# Machine-learning estimates (not simulated directly)

formula	theory	remark	Young's modulus of elasticity [GPa]
non-crystalline Mo51C34H15 (at.%, 2.248 g/cc)	ML-r2SCAN+rVV10	a learned potential made the glass	240
a-Ga72Mg28 (at.%)	ML-r2SCAN+rVV10	a learned potential made the glass	58
a-Fe54Ta8B38 (at.%)	ML-r2SCAN	a learned potential made the glass; the modulus is about 15% above a fully relaxed glass's	221
non-crystalline Ti46H54 (at.%, 2.156 g/cc)	ML-r2SCAN+rVV10	a learned potential made the glass	141
non-crystalline SnO2–GeO2 (59 mol% SnO2, 41 mol% GeO2)	ML-r2SCAN+rVV10	a learned potential made the glass	96
amorphous Hf38Sb32Sn30 oxide	ML-r2SCAN+rVV10	a learned potential made the glass	119
amorphous Mg50Si28B22 oxide	ML-r2SCAN+rVV10	a learned potential made the glass	90
non-crystalline (ZrO2)0.742(Nb2O5)0.258	ML-r2SCAN+rVV10	a learned potential made the glass	111
amorphous Si68Bi17Sn15 oxide	ML-r2SCAN+rVV10	a learned potential made the glass	62
non-crystalline (HfO2)0.541(Al2O3)0.258(TiO2)0.201	ML-r2SCAN+rVV10	a learned potential made the glass	150
non-crystalline Si0.88Sr0.12O0.58N0.87	ML-r2SCAN+rVV10	a learned potential made the glass	149
non-crystalline Au54B38P8 (at.%)	ML-r2SCAN	a learned potential made the glass; the modulus is about 15% above a fully relaxed glass's	79
a-Ti72Co10W7B11 (at.%)	ML-r2SCAN	a learned potential made the glass; the modulus is about 15% above a fully relaxed glass's	112
a-Co76Zr15B9 (at.%)	ML-r2SCAN	a learned potential made the glass; the modulus is about 15% above a fully relaxed glass's	142
non-crystalline HfO2–SiO2–ZrO2 (48 mol% HfO2, 46 mol% SiO2, 6 mol% ZrO2)	ML-r2SCAN+rVV10	a learned potential made the glass	97
amorphous Ti29B35Ta24Fe12	ML-r2SCAN	a learned potential made the glass; the modulus is about 15% above a fully relaxed glass's	202
a-Fe68Si15B17 (at.%)	ML-r2SCAN	a learned potential made the glass; the modulus is about 15% above a fully relaxed glass's	177
a-Fe66Mo11B23 (at.%)	ML-r2SCAN	a learned potential made the glass; the modulus is about 15% above a fully relaxed glass's	183
non-crystalline (Al2O3)0.316(SiO2)0.324(La2O3)0.154(BaO)0.206	ML-r2SCAN+rVV10	a learned potential made the glass	78
non-crystalline Si15As6Te79 (at.%)	ML-r2SCAN+rVV10	a learned potential made the glass	17
amorphous La67Y33 oxynitride with 47% N	ML-r2SCAN+rVV10	a learned potential made the glass	72
amorphous Zn38Ga31Sn19In12 oxide	ML-r2SCAN+rVV10	a learned potential made the glass	109
non-crystalline (Al2O3)0.413(MgO)0.413(Na2O)0.175	ML-r2SCAN+rVV10	a learned potential made the glass	102
amorphous Si72Co28	ML-r2SCAN	a learned potential made the glass; the modulus is about 15% above a fully relaxed glass's	138
non-crystalline (HfO2)0.48(SnO2)0.36(CaO)0.16	ML-r2SCAN+rVV10	a learned potential made the glass	126
non-crystalline Si24Sb30Se12S34 (at.%)	ML-r2SCAN+rVV10	a learned potential made the glass	19
amorphous Ge88Ti12 oxide	ML-r2SCAN+rVV10	a learned potential made the glass	44
amorphous Si93Zr7 oxynitride with 19% N	ML-r2SCAN+rVV10	a learned potential made the glass	95
amorphous Fe66Co21Nb13	ML-r2SCAN	a learned potential made the glass; the modulus is about 15% above a fully relaxed glass's	150
non-crystalline Y0.45Mg0.37Ca0.18O0.89N0.22	ML-r2SCAN+rVV10	a learned potential made the glass	101
non-crystalline (SiO2)0.773(Nb2O5)0.184(La2O3)0.043	ML-r2SCAN+rVV10	a learned potential made the glass	59
non-crystalline Ta47As25Te28 (at.%)	ML-r2SCAN+rVV10	a learned potential made the glass	67